Compound  Functional  Remark  Electron barrier [eV]
a-Ba0.6Ca0.4O1.2In0.13 on a GaSb substrate  ML-r²SCAN with hybrid band edges  a learned potential made the glass; this method failed a lab check  1.35
a-In0.6Y0.4O1.5 on a GaAs substrate  ML-r²SCAN with hybrid band edges  a learned potential made the glass; this method failed a lab check  -0.41
a-B0.6Ta0.4O1.9 on a Si substrate  ML-r²SCAN with hybrid band edges  a learned potential made the glass; this method failed a lab check  1.06
a-As0.7Er0.3O2.2 on a GaN substrate  ML-r²SCAN with hybrid band edges  a learned potential made the glass; this method failed a lab check; 4f levels left out  1.60
a-Zr0.9Er0.1O1.95 on a GaN substrate  ML-r²SCAN with hybrid band edges  a learned potential made the glass; this method failed a lab check; 4f levels left out  1.33
a-Zr0.6Hf0.4O1.4 on a GaN substrate  ML-r²SCAN with hybrid band edges  a learned potential made the glass; this method failed a lab check  1.27
a-Hf0.9B0.1O1.42N0.35 on a 1L-MoSe2 substrate  ML-r²SCAN with hybrid band edges  a learned potential made the glass; this method failed a lab check  1.70
a-Sm0.7Al0.3O1.5 on a GaN substrate  ML-r²SCAN with hybrid band edges  a learned potential made the glass; this method failed a lab check; 4f levels left out  1.64
a-Pr2O3 on a Si substrate  ML-r²SCAN with hybrid band edges  a learned potential made the glass; this method failed a lab check; 4f levels left out  1.59
a-Y2Si2O7 on a 1L-WS2 substrate  ML-r²SCAN with hybrid band edges  a learned potential made the glass; this method failed a lab check  2.55
a-Zr0.5Ti0.5O1.45N0.36 on a GaN substrate  ML-r²SCAN with hybrid band edges  a learned potential made the glass; this method failed a lab check  0.42
a-Ti0.6B0.4O1.31N0.33 on a 4H-SiC substrate  ML-r²SCAN with hybrid band edges  a learned potential made the glass; this method failed a lab check  -0.20
a-Nb0.6Hf0.4O2.3 on an InGaAs2 substrate  ML-r²SCAN with hybrid band edges  a learned potential made the glass; this method failed a lab check  1.75
amorphous Sc0.8Ta0.2O1.7 on monolayer WSe2  ML-r²SCAN with hybrid band edges  a learned potential made the glass; this method failed a lab check  1.57
a-Si0.9Mg0.1O1.9 on an InP substrate  ML-r²SCAN with hybrid band edges  a learned potential made the glass; this method failed a lab check  4.27
a-Al0.9Si0.1O1.55 on a 1L-WS2 substrate  ML-r²SCAN with hybrid band edges  a learned potential made the glass; this method failed a lab check  1.84
a-SiO0.44N1.04 on a 4H-SiC substrate  ML-r²SCAN with hybrid band edges  a learned potential made the glass; this method failed a lab check  1.95
a-Lu0.8Ti0.2O1.6 on a 1L-MoSe2 substrate  ML-r²SCAN with hybrid band edges  a learned potential made the glass; this method failed a lab check  2.46
a-Mg0.6Hf0.4O1.4 on a GaN substrate  ML-r²SCAN with hybrid band edges  a learned potential made the glass; this method failed a lab check  1.58
a-Ti0.7Ba0.3O1.7 on a 4H-SiC substrate  ML-r²SCAN with hybrid band edges  a learned potential made the glass; this method failed a lab check  -0.07
a-LaYO3 on an InP substrate  ML-r²SCAN with hybrid band edges  a learned potential made the glass; this method failed a lab check  2.46
a-FeLaO3 on a GaN substrate  ML-r²SCAN with hybrid band edges  a learned potential made the glass; this method failed a lab check  1.49
a-SmYO3 on a 1L-WSe2 substrate  ML-r²SCAN with hybrid band edges  a learned potential made the glass; this method failed a lab check; 4f levels left out  2.65
amorphous Al0.5Hf0.5O1.07N0.46 on 4H-SiC  ML-r²SCAN with hybrid band edges  a learned potential made the glass; this method failed a lab check  0.49